Machine-learning estimates, not calculations

{"compound": "P42/mnm MoO2(101) on P3121 AlPO4(0001)", "method": "ML-r2SCAN+rVV10", "remark": "this method failed a lab check: work of separation", "work of separation W_sep [J/m2]": 1.7}
{"compound": "tetragonal Hf2Si(101)/tetragonal TaMoN(001)", "method": "ML-r2SCAN+rVV10", "work of separation W_sep [J/m2]": 2.15}
{"compound": "hexagonal Pt2Ge(10-11)/tetragonal BaTe2(112)", "method": "ML-r2SCAN+rVV10", "remark": "this method failed a lab check: work of separation", "work of separation W_sep [J/m2]": 1.37}
{"compound": "hexagonal Mg(0001)/cubic ScB12(100)", "method": "ML-r2SCAN+rVV10", "work of separation W_sep [J/m2]": 2.47}
{"compound": "cubic ZrRu(111)/face-centered cubic Th(111)", "method": "ML-r2SCAN+rVV10", "work of separation W_sep [J/m2]": 3.9}
{"compound": "CoAl(110) on IrO2(110) (rutile structure)", "method": "ML-r2SCAN+rVV10", "remark": "this method has passed no lab check, and failed one on pairs that react", "work of separation W_sep [J/m2]": 3.18}
{"compound": "Pm-3m LiTl(110) on Pm-3m FeNi3(111)", "method": "ML-r2SCAN+rVV10", "work of separation W_sep [J/m2]": 2.31}
{"compound": "Pm-3n V3Sb(111) on P63mc InN(10-10)", "method": "ML-r2SCAN+rVV10", "remark": "this method failed a lab check: work of separation", "work of separation W_sep [J/m2]": 3.42}